Machine-learning estimates, not calculations

HfO<sub>2</sub> (Pca2<sub>1</sub>, #29), Fe<sub>i</sub> migration, polar orthorhombic, charge state +1 / surrogate r2SCAN meta-GGA / migration barrier: 2.17 eV
SnO<sub>2</sub> (P4<sub>2</sub>/mnm, #136), Si<sub>i</sub> migration, rutile, charge state 0 / estimated r2SCAN meta-GGA / migration barrier: 1.03 eV
Al2O3 (R-3c), S migration by the vacancy mechanism, corundum, on O's site, paired with a vacancy of O, charge -2 / surrogate HSE06 hybrid DFT / migration barrier: 5.33 eV
In<sub>2</sub>O<sub>3</sub> (Ia-3, #206), Ni<sub>i</sub> migration, bixbyite, charge state +3 / surrogate r2SCAN meta-GGA / migration barrier: 1.19 eV
WS<sub>2</sub> (P6<sub>3</sub>/mmc, #194), Sb<sub>i</sub> migration, bulk 2H, charge state +1 / estimated r2SCAN meta-GGA / migration barrier: 1.06 eV
GaP (F-43m, #216), W<sub>i</sub> migration, zinc-blende, charge state +2 / ML-estimated HSE06 hybrid DFT / migration barrier: 1.4 eV
MgO (Fm-3m, #225), Cl<sub>i</sub> migration, rock-salt, charge state -1 / surrogate HSE06 hybrid DFT / migration barrier: 1.43 eV
ZnS (F-43m, #216), tantalum–vacancy pair moving on the zinc sublattice, zinc-blende, charge state 0 / ML-HSE06 hybrid DFT / migration barrier: 1.78 eV